Properties predicted by machine learning for real and hypothetical materials.

| crystal | method | remark | formation energy E_f [eV per atom] |
|---|---|---|---|
| amorphous Si62Na29Ba5Al4 oxide | ML-r2SCAN+rVV10 | a learned potential made the glass | -2.87 |
| amorphous Ni61H39 at 2.062 g/cm³ | ML-r2SCAN+rVV10 | a learned potential made the glass | 0.14 |
| melt-quenched amorphous Se73Ge21Te6 | ML-r2SCAN+rVV10 | a learned potential made the glass | -0.10 |
| melt-quenched amorphous TiO2-Ga2O3-In2O3 (molar ratio 74.2:15.7:10.1) | ML-r2SCAN+rVV10 | a learned potential made the glass | -2.81 |
| melt-quenched amorphous Si0.67Y0.22Al0.11O1.27N0.38 | ML-r2SCAN+rVV10 | a learned potential made the glass | -2.71 |
| amorphous B93Ca7 oxide | ML-r2SCAN+rVV10 | a learned potential made the glass | -2.63 |
| melt-quenched amorphous Fe57B36C7 | ML-DFT (r2SCAN) | a learned potential made the glass | 0.05 |
| amorphous Cu72Si28 oxynitride with 11% N | ML-r2SCAN+rVV10 | a learned potential made the glass | -1.65 |
| a-Co92B5Nb3 | ML-DFT (r2SCAN) | a learned potential made the glass | 0.10 |
| a-Cu70La30 | ML-DFT (r2SCAN) | a learned potential made the glass | -0.11 |
| melt-quenched amorphous Al2O3-B2O3-Na2O-GeO2 (molar ratio 38.7:30.6:10.8:19.8) | ML-r2SCAN+rVV10 | a learned potential made the glass | -2.70 |
| amorphous Si58Mg24Y18 oxide | ML-r2SCAN+rVV10 | a learned potential made the glass | -3.15 |
| melt-quenched amorphous Te85Se13Si2 | ML-r2SCAN+rVV10 | a learned potential made the glass | 0.11 |
| melt-quenched amorphous H45Co24La19N12 (2.310 g/cc) | ML-r2SCAN+rVV10 | a learned potential made the glass | -0.48 |
| a-Sc55Al23C22 (2.847 g/cc) | ML-r2SCAN+rVV10 | a learned potential made the glass | -0.15 |
| melt-quenched amorphous B0.42Si0.23Hf0.18Al0.17O1.58N0.08 | ML-r2SCAN+rVV10 | a learned potential made the glass | -2.86 |
| melt-quenched amorphous ZrO2-Al2O3-Ta2O5 (molar ratio 76.5:17.9:5.6) | ML-r2SCAN+rVV10 | a learned potential made the glass | -3.49 |
| melt-quenched amorphous Se59Te30Ge11 | ML-r2SCAN+rVV10 | a learned potential made the glass | -0.01 |
| melt-quenched amorphous Al0.88Si0.12O1.1N0.31 | ML-r2SCAN+rVV10 | a learned potential made the glass | -2.73 |
| amorphous Si74K26 oxynitride with 12% N | ML-r2SCAN+rVV10 | a learned potential made the glass | -2.62 |
| melt-quenched amorphous P2O5-HfO2-SiO2 (molar ratio 29.9:58.4:11.7) | ML-r2SCAN+rVV10 | a learned potential made the glass | -3.04 |
| a-Zr65Fe20Hf15 | ML-DFT (r2SCAN) | a learned potential made the glass | 0.09 |
| amorphous Ag63Se37 | ML-r2SCAN+rVV10 | a learned potential made the glass | -0.06 |
| a-Ca50Mo32B18 | ML-DFT (r2SCAN) | a learned potential made the glass | 0.14 |